a-HfO2–Y2O3–ZrO2 (44 mol% HfO2, 19 mol% Y2O3, 36.9 mol% ZrO2) | ML-r2SCAN+rVV10 (remark: a learned potential made the glass) | elastic modulus 134 GPa
a-Ta2O5–Bi2O3–ZnO–Al2O3 (54.7 mol% Ta2O5, 30.2 mol% Bi2O3, 11.3 mol% ZnO, 3.8 mol% Al2O3) | ML-r2SCAN+rVV10 (remark: a learned potential made the glass) | elastic modulus 75 GPa
amorphous Ga33Fe31Hf29Ti7 oxide | ML-r2SCAN+rVV10 (remark: a learned potential made the glass) | elastic modulus 117 GPa
amorphous Sn18Si3Se55Te24 | ML-r2SCAN+rVV10 (remark: a learned potential made the glass) | elastic modulus 18.0 GPa
a-La2O3–TiO2–HfO2 (26.6 mol% La2O3, 46.8 mol% TiO2, 26.6 mol% HfO2) | ML-r2SCAN+rVV10 (remark: a learned potential made the glass) | elastic modulus 102 GPa
Fe30Co26Y23Hf21 amorphous alloy | ML-DFT (r2SCAN) (remark: a learned potential made the glass; the modulus is about 15% above a fully relaxed glass's) | elastic modulus 75 GPa
amorphous Ge34P40Se26 | ML-r2SCAN+rVV10 (remark: a learned potential made the glass) | elastic modulus 38.5 GPa
Ir67Ta18Co15 amorphous alloy | ML-DFT (r2SCAN) (remark: a learned potential made the glass; the modulus is about 15% above a fully relaxed glass's) | elastic modulus 185 GPa
amorphous Si54La46 oxynitride with 50% N | ML-r2SCAN+rVV10 (remark: a learned potential made the glass) | elastic modulus 103 GPa
amorphous Ba29Ga14Se17Te40 | ML-r2SCAN+rVV10 (remark: a learned potential made the glass) | elastic modulus 26.8 GPa
a-Hf59Ta20N14Br7 (ρ = 2.419 g/cm³) | ML-r2SCAN+rVV10 (remark: a learned potential made the glass) | elastic modulus 133 GPa
a-In2O3-Ga2O3-SnO2 (19.1 mol% Ga2O3 and 18.2 mol% SnO2, balance In2O3) | ML-r2SCAN+rVV10 (remark: a learned potential made the glass) | elastic modulus 112 GPa
amorphous As19Sb11Se52Te18 | ML-r2SCAN+rVV10 (remark: a learned potential made the glass) | elastic modulus 16.9 GPa
a-Ge71Ir27Si2 | ML-DFT (r2SCAN) (remark: a learned potential made the glass; the modulus is about 15% above a fully relaxed glass's) | elastic modulus 88 GPa
amorphous Ca77Y16Al4In3 oxide | ML-r2SCAN+rVV10 (remark: a learned potential made the glass) | elastic modulus 78 GPa
a-HfO2-Sc2O3 (molar ratio 91.3:8.7) | ML-r2SCAN+rVV10 (remark: a learned potential made the glass) | elastic modulus 149 GPa
amorphous Zr54Sb46 oxynitride with 25% N | ML-r2SCAN+rVV10 (remark: a learned potential made the glass) | elastic modulus 99 GPa
Co35Na27Fe21Zr17 amorphous alloy | ML-DFT (r2SCAN) (remark: a learned potential made the glass; the modulus is about 15% above a fully relaxed glass's) | elastic modulus 49.7 GPa
a-C30H31N16Si23 (ρ = 2.404 g/cm³) | ML-r2SCAN+rVV10 (remark: a learned potential made the glass) | elastic modulus 175 GPa
a-Hf52C48 (ρ = 2.877 g/cm³) | ML-r2SCAN+rVV10 (remark: a learned potential made the glass) | elastic modulus 271 GPa
a-C97B3 (ρ = 2.369 g/cm³) | ML-r2SCAN+rVV10 (remark: a learned potential made the glass) | elastic modulus 316 GPa
a-La2O3-SiO2 (molar ratio 94.2:5.8) | ML-r2SCAN+rVV10 (remark: a learned potential made the glass) | elastic modulus 76 GPa
a-Ag51P22Se17Si10 | ML-r2SCAN+rVV10 (remark: a learned potential made the glass) | elastic modulus 47.2 GPa
amorphous Co71B18Nb11 | ML-DFT (r2SCAN) (remark: a learned potential made the glass; the modulus is about 15% above a fully relaxed glass's) | elastic modulus 179 GPa
a-Sb86Sn14 | ML-r2SCAN+rVV10 (remark: a learned potential made the glass) | elastic modulus 33.7 GPa
a-Nb58Se42 | ML-r2SCAN+rVV10 (remark: a learned potential made the glass) | elastic modulus 89 GPa
amorphous In39Zn31Hf30 oxide | ML-r2SCAN+rVV10 (remark: a learned potential made the glass) | elastic modulus 113 GPa
amorphous Zn53Sn27Sb17W3 oxide | ML-r2SCAN+rVV10 (remark: a learned potential made the glass) | elastic modulus 105 GPa
amorphous Ta63Al20Mo17 oxide | ML-r2SCAN+rVV10 (remark: a learned potential made the glass) | elastic modulus 83 GPa
a-Sb66Se24Ag10 | ML-r2SCAN+rVV10 (remark: a learned potential made the glass) | elastic modulus 31.8 GPa
a-La2O3-SrO-Nb2O5 (molar ratio 74.8:19.8:5.4) | ML-r2SCAN+rVV10 (remark: a learned potential made the glass) | elastic modulus 74 GPa
amorphous As29Te50Se21 | ML-r2SCAN+rVV10 (remark: a learned potential made the glass) | elastic modulus 17.6 GPa